Output of a DFT surrogate.

Calculations on monoclinic C13H12N4O (P2_1) with ML-r2SCAN+rVV10 yield an electron effective mass of 6.9 mₑ.
Calculations on the (10-10) surface of CsCa3 (P63/mmc) with ML-r2SCAN+rVV10 yield an E_vac − EF of 2.34 eV.
With ML-DFT (PBEsol), we obtain for a (112)-oriented surface of tetragonal CeZnSbN (P4/nmm) a valence band maximum below the vacuum level of 3.92 eV.
Calculations on In0.5Ga0.5As0.625Sb0.375/In0.75Al0.0625Ga0.1875As0.875Sb0.125, strained to GaSb (001) with ML-HSE06 with spin–orbit coupling (remark: this method failed a lab check) yield a conduction band offset Ec(second layer) − Ec(first layer) of -0.16 eV.